Estimates, from a fitted model

In what follows, the ML-estimated modulus of rigidity of Mg1.35Pt2.65 is taken as 72 GPa. In what follows, the ML-estimated modulus of rigidity of Li18CaHf6Ag2O23 is taken as 64 GPa.